Formula & Space group & System & Method & Remark & Result \\
\hline
cubic indium gallium phosphide In7GaP8 & F-43m, No. 216 & phosphorus antisite on the gallium site (P(Ga)) & ML-r2SCAN+rVV10 with HSE06 band edges & further charges may be stable & (0/-1) CTL above the VBM 1.53 eV \\
amorphous Si84Zn16 oxynitride with 43% N & - & - & ML-r2SCAN+rVV10 & a learned potential made the glass & elastic modulus (E) 134 GPa \\
monoclinic strontium titanium oxide SrTi2O5 & C2, No. 5 & - & ML-r2SCAN+rVV10 & - & K_0 141 GPa \\
platinum in aluminum at 400 K & - & - & ML-r2SCAN meta-GGA & - & GB segregation free energy -0.58 eV \\
tetragonal BiOF(001) with a hexagonal MoC(10-11) overlayer & - & - & ML-r2SCAN+rVV10 with HSE06 band edges & this method failed a lab check & Schottky barrier to the conduction band 0.30 eV \\
cubic WNb intermetallic & Fd-3m, No. 227 & (100) slab & ML-r2SCAN meta-GGA & - & surface energy 3.26 J/m² \\
Ag(001) on Y2Si2O7(110) (thortveitite structure) & - & - & ML-r2SCAN+rVV10 & this method failed a lab check & work of separation W_sep 0.72 J/m² \\
Sr0.5Pb0.5HfO3/SrHf0.25Ti0.75O3 on SrTiO3(001) & - & - & an ML model of a dielectric-dependent hybrid + SOC & this method failed a lab check & CBM of SrHf0.25Ti0.75O3 relative to Sr0.5Pb0.5HfO3 -1.05 eV \\
glassy Se30Si54Te16 & - & - & ML-r2SCAN+rVV10 & a learned potential made the glass & elastic modulus (E) 33.9 GPa \\
orthorhombic barium oxide Ba3O4(111) surface & Cmmm, No. 65 & from the bulk band edges & ML-HSE06 hybrid DFT & - & ionisation energy 3.55 eV \\
monoclinic C12H12N6O2 & P21/c, No. 14 & - & ML-r2SCAN+rVV10 & - & m_h 6.3 m₀ \\
glassy Y0.7Ge0.3OxNy (N/(N+O) = 0.27) & - & - & ML-HSE06 hybrid DFT & a learned potential made the glass & predicted E_g including tail states 3.78 eV \\
Fd-3m Bi2Ir2O7(111) on C2/c SnNb2O6(100) & - & - & ML-r2SCAN+rVV10 with HSE06 band edges & this method failed a lab check & Schottky barrier to the conduction band 0.90 eV \\
LaTaFeCoBi2 & P21/m & (110) surface & ML-r2SCAN meta-GGA & - & workfunction 3.71 eV \\
Pb2Ru2O7 pyrochlore & - & - & ML-r2SCAN meta-GGA & without LO-TO splitting & ω_max(Γ) 659 cm⁻¹ \\
trigonal zinc palladium fluoride ZnPdF6 & P-31c, No. 163 & at 300 kelvin & ML-r2SCAN meta-GGA & - & isotopically pure κ_ph 5.7 W m⁻¹ K⁻¹ \\
Ba5Si7Hg3Rh12 & Immm & - & ML-r2SCAN meta-GGA & - & predicted energy gap 0.00 eV \\
triclinic K4NaCuSe2O8 & P1, No. 1 & - & ML-r2SCAN+rVV10 & - & predicted energy gap 2.69 eV \\
ScWN2 & P63/mmc & (10-10) surface & ML-r2SCAN meta-GGA & - & surface energy 1.78 J/m² \\
orthorhombic barium lanthanum gold sulfide BaLaAuS3 & Cmcm, No. 63 & - & ML-DD-RSH-CAM with spin-orbit coupling & - & predicted energy gap 2.99 eV \\
hexagonal SiC (silicon carbide) & P63mc, No. 186 & substitutional boron on the silicon site (B(Si)) & an ML model of the study of a defect (r2SCAN, against HSE06's band edges) & further charges may be stable & E_f(defect) at E_F = (E_V + E_C)/2 for the most favorable chemical potentials 1.50 eV \\
amorphous Pb51Mo32Ta17 oxide & - & - & ML-r2SCAN+rVV10 & a learned potential made the glass & formation energy per atom -2.12 eV/atom \\
orthorhombic lanthanum rhodium silicide LaRh5Si3 & Cmcm, No. 63 & - & ML-r2SCAN meta-GGA & - & ħω_p 2.53 eV \\
phosphorene monolayer supported on ZrTe2 & - & - & ML-r2SCAN+rVV10 with HSE06 band edges & this method failed a lab check & Schottky barrier to the conduction band 1.08 eV \\